ML-hybrid DFT (HSE06) predicts that HfPN3 (C2/c) has an estimated electronic band gap of 3.55 eV.